Estimates for ideal, clean interfaces

R-3c AlF3(01-12) on R-3m SrZrN2(10-14) was studied in ML-r2SCAN+rVV10, where its work of separation equals 0.58 J/m².
Within ML-r2SCAN+rVV10, Pm-3m Ti3AlC(100) on Cmcm Hf3AlN(021) is found to have a work of separation of 3.86 J/m².